Estimates for ideal, clean interfaces

cubic Sc3InN(110)/cubic RbCaF3(110) interface / ML-predicted r2SCAN+rVV10 (remark: this method failed a lab check: work of separation) / W_sep: 1.2 J/m²
delafossite PtCoO2(01-12)/cubic ZnGa2O4(110) interface / ML-predicted r2SCAN+rVV10 (remark: this method failed a lab check: work of separation) / W_sep: 1.39 J/m²
rhombohedral KLaTe2(0001)/cubic Li3Sb(111) interface / ML-predicted r2SCAN+rVV10 / W_sep: 0.65 J/m²
rhombohedral ZnSnF6(01-12)/columbite MgNb2O6(100) interface / ML-predicted r2SCAN+rVV10 / W_sep: 0.67 J/m²
monoclinic Ni3Sn4(20-1)/orthorhombic Zr2Se(100) interface / ML-predicted r2SCAN+rVV10 / W_sep: 1.86 J/m²
cubic TiRu(111)/cubic CoSi(100) interface / ML-predicted r2SCAN+rVV10 / W_sep: 4.17 J/m²
hexagonal SrAg5(0001)/fluorite-type NiSi2(111) interface / ML-predicted r2SCAN+rVV10 / W_sep: 2.02 J/m²
hexagonal Hf(0001)/tetragonal W2B(101) interface / ML-predicted r2SCAN+rVV10 / W_sep: 5.38 J/m²
hexagonal Cd(0001)/cubic Si(110) interface / ML-predicted r2SCAN+rVV10 (remark: this method failed a lab check: work of separation) / W_sep: 1.44 J/m²
I-42m Ag2ZnSnS4(001) on Pm-3m RbAu(110) / ML-predicted r2SCAN+rVV10 / W_sep: 0.79 J/m²
tetragonal TiAl(101)/cubic TbHg(100) interface / ML-predicted r2SCAN+rVV10 / W_sep: 2.75 J/m²
F-43m NiMnSb(111) on R-3m Y2C(0001) / ML-predicted r2SCAN+rVV10 / W_sep: 2.49 J/m²
perovskite Ti3AlC(111)/rhombohedral InF3(0001) interface / ML-predicted r2SCAN+rVV10 (remark: this method failed a lab check: work of separation) / W_sep: 3.17 J/m²
Au(001)/BaO-ended BaZrO3(001) (cubic perovskite structure) / ML-predicted r2SCAN+rVV10 (remark: this method failed a lab check: a work of adhesion's change between two substrates) / W_sep: 0.85 J/m²
delafossite PtCoO2(0001)/tetragonal HfSiS(001) interface / ML-predicted r2SCAN+rVV10 / W_sep: 3.21 J/m²
I-42d CdGeAs2(100) on I41/amd Mg2NF(001) / ML-predicted r2SCAN+rVV10 / W_sep: 0.9 J/m²
Ir(001)/SrVO3(110) (cubic perovskite structure) / ML-predicted r2SCAN+rVV10 (remark: this method has passed no lab check, and failed one on pairs that react) / W_sep: 1.79 J/m²
hexagonal Cr2AlC(0001)/orthorhombic VB(010) interface / ML-predicted r2SCAN+rVV10 / W_sep: 5.97 J/m²
hexagonal NbSe2(0001)/rhombohedral RbDyO2(0001) interface / ML-predicted r2SCAN+rVV10 (remark: this method failed a lab check: work of separation) / W_sep: 0.48 J/m²
hexagonal Co(0001)/tetragonal NbAs(001) interface / ML-predicted r2SCAN+rVV10 / W_sep: 4.39 J/m²
hexagonal Sc5Si3(10-10)/orthorhombic BaCl2(100) interface / ML-predicted r2SCAN+rVV10 (remark: this method failed a lab check: work of separation) / W_sep: 0.91 J/m²
cubic LaMg(111)/orthorhombic CaSO4(001) interface / ML-predicted r2SCAN+rVV10 (remark: this method failed a lab check: work of separation) / W_sep: 0.56 J/m²
hexagonal Dy(0001)/cubic MgPd(100) interface / ML-predicted r2SCAN+rVV10 / W_sep: 3.42 J/m²
C2/c Cu6Sn5(001) on Fm-3m Ir(111) / ML-predicted r2SCAN+rVV10 / W_sep: 3.31 J/m²
Fd-3m LaNi2(111) on I4/mcm RbN3(001) / ML-predicted r2SCAN+rVV10 (remark: this method failed a lab check: work of separation) / W_sep: 0.88 J/m²
rhombohedral PdCoO2(01-15)/AlB2-type ThNi2(10-10) interface / ML-predicted r2SCAN+rVV10 / W_sep: 3.72 J/m²
cubic Sc3InN(110)/fluorite CaF2(110) interface / ML-predicted r2SCAN+rVV10 (remark: this method failed a lab check: work of separation) / W_sep: 1.07 J/m²
tetragonal Nb3B2(100)/hexagonal Co(10-10) interface / ML-predicted r2SCAN+rVV10 / W_sep: 4.46 J/m²
TiAl(101)/Nb2C(0001) (anti-CdI2 structure) / ML-predicted r2SCAN+rVV10 (remark: this method has passed no lab check, and failed one on pairs that react) / W_sep: 4.33 J/m²
Y(0001)/HfO2(−111) (baddeleyite structure) / ML-predicted r2SCAN+rVV10 (remark: this method failed a lab check: a work of adhesion's change between two substrates) / W_sep: 1.95 J/m²
rock-salt InTe(100)/rhombohedral Sb2Te2Se(0001) interface / ML-predicted r2SCAN+rVV10 (remark: this method failed a lab check: work of separation) / W_sep: 0.28 J/m²
Cmcm TiSi2(021) on P63/mmc NiSb(10-10) / ML-predicted r2SCAN+rVV10 / W_sep: 1.74 J/m²